Estimates, from a fitted model

Columns: ML-estimated thermal conductivity [W/m·K]; ML-estimated characteristic Debye temperature [K]
SrClSnBiS3: 0.62, 210
Pbcn Mn0.74Zn0.26Nb2O6: 2.00, 470
cubic Zr3Ni3Ge4 (I-43d, cubic): 6.9, 410
HfAl1.17Cu0.83: 24.0, 360
SrEuMo2O6: 2.98, 460
NbAlSb: 16.0, 360
Rb3TeF7: 0.61, 200
La1.97Sm0.03C2.566: 2.46, 310